* Ta3Si (Pm-3n, No. 223), (221) slab: ML-DFT (PBEsol) work function 3.99 eV